crystal  symmetry  theory  theoretical density [g/cm3]
Ca3IFe8  R3m  ML-DFT-r2SCAN  5.45
Ba3Sr13La4Cu5Ni2  P63/mmc  ML-DFT-r2SCAN  3.79
TlAg2AsS4  I222  ML-DFT-HSE06  5.31
La4P3Se  Cmmm  ML-DFT-r2SCAN  5.39
AlVO4 (aluminum orthovanadate)  I41/amd  ML-r2SCAN+U  3.73
Cs6Au3Cl2Br  C2/m  ML-r2SCAN+rVV10  4.90
Cr6RuAu  Pm-3  ML-DFT-r2SCAN  9.08
Ca12Si3BiN4  P6422  ML-r2SCAN+rVV10  3.15
MgCdTi2O6  R3  ML-DFT-HSE06  5.03
AgPrSn  P63mc  ML-DFT-r2SCAN  7.78
Ta2MoNi  Pnma  ML-DFT-r2SCAN  14.0
Th3SbN3  P1  ML-DFT-r2SCAN  9.5
Rb2ThI8  C2/m  ML-r2SCAN+rVV10  4.46
Rb3CaCd2Br9  P-3m1  ML-r2SCAN+rVV10  4.20
BiZrO3F  P-1  ML-r2SCAN+rVV10  7.04
Ta4AlAu  P4/mcc  ML-DFT-r2SCAN  15.0